Machine-learning estimates, not calculations

formula & space group & case & method & remark & result \\
\hline
SiC & - & diffusing Mg interstitials with charge +2, 3C & estimated HSE06 & - & migration enthalpy 2.44 eV \\
zinc-blende BAs & - & indium on the boron site paired with a sulfur atom occupying an arsenic site & ML-estimated HSE06 & - & binding energy with pair and constituents neutral 0.6 eV \\
Al2O3 & R-3c & Ru atom at an interstitial site [+4], corundum & ML-predicted HSE06 & - & migration barrier 4.4 eV \\
monoclinic HfO2 & - & Sc on Hf's site next to Si on Hf's site & estimated HSE06 & - & binding energy of the neutral pair 0.68 eV \\
zinc-blende GaAs & - & Cr_i defect paired with Ga on the As sublattice at nearest-neighbour distance & ML-HSE06 & shallow levels aren't counted & +1/0 level relative to the VBM 0.19 eV \\
HfSiO4 & - & interstitial Se, q = +2, zircon-type & estimated HSE06 & - & migration barrier 0.97 eV \\
ZrO2 & - & Ni_i with charge 0, tetragonal & estimated r2SCAN & - & energy barrier for diffusion (excluding formation) 1.37 eV \\
2H-WS2 & - & complex formed by Cu in an interstitial position and vanadium in an interstitial position & ML-estimated HSE06 & shallow levels aren't counted & (2+/+) defect level above the top of the valence band 0.47 eV \\